Properties predicted by machine learning for possibly hypothetical materials:

When C9H6N2PS2 (space group P-1) is calculated with ML-r2SCAN with spin–orbit coupling, the conduction-band spin splitting Δc is 0.0 meV.
When MgNi2Bi (space group Fm-3m) is calculated with ML-r2SCAN, the ratio of absorption cross-section to particle volume for a small sphere suspended in water at wavelengths of 400 to 700 nm is 13.8 μm²/μm³.
We ran ML-r2SCAN on Li2SrSiSe4 (space group I-42m) and found that its bandgap (r2SCAN, SOC not included) is 2.31 eV.
When Sr4Si7Sn4GeO24 (space group Cmcm) (calculated at 300 K) is calculated with ML-r2SCAN, the coherence contribution to lattice thermal conductivity in percent is 22.4.
We ran ML-r2SCAN+rVV10 with HSE06 band edges on GaP(100) [F-43m] with an YSi2(001) [I4_1/amd] overlayer (remark: this method failed a lab check) and found that its hole barrier height is 0.79 eV.
When Rb4Cd2Sn2P2S11 (space group C2/m) is calculated with ML-HSE06, the predicted direct band gap is 2.77 eV.
When BaNi2(PO4)2 (space group R-3) is calculated with ML-r2SCAN+U shifted to the HSE06 gap, the long-wavelength refractive index is 1.75.
When BaGaAlS4 (space group Fddd) is calculated with ML-r2SCAN with spin–orbit coupling, the VB spin splitting is 0.00 meV.